Surrogate-model predictions

1. SiC in P63mc, Na migration by the vacancy mechanism, 4H, on Si's site, paired with a vacancy of Si, charge +1: estimated r2SCAN migration barrier 4.85 eV
2. m-hafnium(IV) oxide, Naᵢ-Ba_Hf complex: ML-predicted HSE06 (remark: shallow levels aren't counted) E(+1/-1) - E_VBM 1.39 eV